Estimated by a model fitted to DFT

ML-HSE06 predicts that Nb at a site normally held by Hf as a nearest neighbour of the W_Hf substitutional defect in monoclinic HfO2 (remark: shallow levels aren't counted) has a thermodynamic +2/+1 level above the valence band of 3.3 eV.
surrogate HSE06 predicts that a complex of arsenic on the carbon site and beryllium substituting for carbon in 3C-SiC (remark: shallow levels aren't counted) has a position of the +2/+1 level above the VBM of 0.03 eV.
ML-HSE06 gives a complex of Fe at an interstitial site and interstitial Fe at nearest-neighbour separation in diamond cubic Si [Fd-3m] a binding energy (attraction positive) for Fe_i(0) + Fe_i(+1) → Fe_i–Fe_i(+1) of 0.34 eV.
surrogate r2SCAN gives mobile interstitial Mo with charge +1 in Al2O3 (θ-phase) a migration energy of 0.59 eV.
surrogate HSE06 predicts that the Mo_Ga-Mo_Ga pair in β-Ga2O3 has a binding energy for all-neutral constituents of 0.19 eV.
ML-estimated DFT-HSE06 gives a substitutional C dopant next to vanadium in an interstitial position in diamond-cubic germanium [Fd-3m] a binding energy (positive if they attract) (Fermi level at the valence band's top) of 0.14 eV.
ML-HSE06 gives Sr occupying one Al site next to one Mg atom in place of a host Al atom in wurtzite AlN an energy released by the reaction Mg_Al(-1) + Sr_Al(0) → Mg_Al–Sr_Al(-1) of 0.32 eV.
ML-predicted HSE06 gives migration of interstitial Fe in GaN [P63mc] (wurtzite, charge 0) an activation energy for migration of 0.92 eV.
estimated HSE06 predicts that a nearest-neighbor pair of a C interstitial and Ti on the Mg site in rock-salt MgO (remark: shallow levels aren't counted) has a location of ε(+3/+2) above the valence band edge of 1.84 eV.
estimated HSE06 predicts that interstitial N next to the In_Zr substitutional defect in monoclinic ZrO2 has a pair binding energy (In_Zr(-1) + N_i(-1) → In_Zr–N_i(-2)) of -0.05 eV.
ML-HSE06 gives the Ge_Zr-Sc_Zr pair in HfZrO4 [Pc] (an ordered alloy) a binding energy (positive if they attract) (Ge_Zr(+1) + Sc_Zr(0) → Ge_Zr–Sc_Zr(+1)) of 0.26 eV.
surrogate HSE06 predicts that the first-neighbour pair formed by Cd occupying one Si site and Ca occupying one Si site in α-quartz SiO2 has a binding energy (positive if they attract) (between neutral defects) of 2.93 eV.